Estimated by a model fitted to DFT

| Crystal | Space group | Case | Theory | Migration barrier [eV] |
|---|---|---|---|---|
| SiC | P63mc | Mg migration by the vacancy mechanism, 4H, on C's site, paired with a vacancy of C, charge -4 | surrogate r²SCAN | 4.15 |
| GaN | P63mc | Nb migration by the vacancy mechanism, wurtzite, on Ga's site, paired with a vacancy of Ga, charge -1 | ML-predicted HSE | 2.79 |
| hafnium silicate (HfSiO4) | I4_1/amd, #141 | Re diffusing interstitially, zircon-type, q = +2 | surrogate r²SCAN | 1.28 |
| BeO | P63mc | Ge migration by the interstitial mechanism, wurtzite, charge -2 | estimated r²SCAN | 1.78 |
| tin monoxide (SnO) | P4/nmm, #129 | Ta diffusing interstitially, tetragonal, q = +5 | estimated HSE | 1.41 |
| cadmium telluride (CdTe) | - | N–vacancy pair moving on the Te sublattice, q = +3 | ML-r²SCAN | 1.23 |
| ZnSe | F-43m | Ti migration by the vacancy mechanism, zinc-blende, on Zn's site, paired with a vacancy of Zn, charge -1 | ML-estimated HSE | 1.62 |
| zinc oxide (ZnO) | - | Fe–vacancy pair moving on the Zn sublattice, q = -1 | ML-predicted HSE | 1.17 |
| LaAlO3 | R-3c | Si migration by the interstitial mechanism, rhombohedral, charge +4 | ML-estimated r²SCAN | 2.24 |
| GaSb | F-43m | Ca migration by the vacancy mechanism, zinc-blende, on Ga's site, paired with a vacancy of Ga, charge -2 | ML-predicted r²SCAN | 2 |
| Y3Al5O12 | Ia-3d | Ru migration by the interstitial mechanism, garnet, charge 0 | ML-estimated r²SCAN | 0.96 |
| aluminum arsenide (AlAs) | - | Lu diffusing interstitially, q = +1 | ML-estimated HSE | 1.74 |
| alumina (Al2O3) | R-3c, #167 | Mn diffusing interstitially, corundum, q = +2 | surrogate r²SCAN | 3.42 |
| gallium arsenide (GaAs) | - | Nb–vacancy pair moving on the Ga sublattice, q = -1 | estimated r²SCAN | 2.07 |
| tantalum nitride (TaN) | P-6m2, #187 | H–vacancy pair moving on the N sublattice, WC-type | surrogate r²SCAN | 3.06 |
| zirconia (ZrO2) | P2_1/c, #14 | Na diffusing interstitially, monoclinic, q = +1 | estimated r²SCAN | 2.4 |